{"compound": "Nd3Ta2N5Se2", "space_group": "I4/mmm", "method": "ML-r2SCAN + SOC", "spin splitting of the conduction band [meV]": 0.0}